{"compound": "CaBeTi2O6", "space_group": "Pmc21", "system": "Ca_Ti + Ti_Ca antisite pair, charge: 0", "method": "ML-r2SCAN meta-GGA", "energy to exchange two nearby atoms [eV]": 2.49}
{"compound": "BaSr2Al7BiO6F18", "space_group": "Pmc21", "system": "neutral Sr vacancy (V_Sr), at the Sr-rich extreme", "method": "ML-r2SCAN meta-GGA", "defect formation energy [eV]": 11.53}
{"compound": "Rb2BaI4", "space_group": "I-42d", "method": "ML-r2SCAN+rVV10", "energy of formation [eV/atom]": -1.89}
{"compound": "1L MoSSe (S side down)/Au(111) interface", "method": "ML-r2SCAN+rVV10", "unrelaxed work of separation [J/m²]": 0.64}
{"compound": "Sr-B-Si-Al-O glass (cation ratio Sr:B:Si:Al = 39:27:24:10)", "method": "ML-r2SCAN+rVV10", "remark": "a learned potential made the glass", "density [g/cm³]": 3.36}
{"compound": "monolayer MoSi2N4 on Sn(100)", "method": "ML-r2SCAN+rVV10", "unrelaxed work of separation [J/m²]": 0.32}
{"compound": "MnPt3Au4O14", "space_group": "Fd-3m", "method": "ML-r2SCAN meta-GGA", "remark": "without LO-TO splitting", "top optical phonon [cm-1]": 703}
{"compound": "Sn-Ga-Al-Zn-O glass (cation ratio Sn:Ga:Al:Zn = 41:39:10:10)", "method": "ML-r2SCAN+rVV10", "remark": "a learned potential made the glass", "density [g/cm³]": 5.80}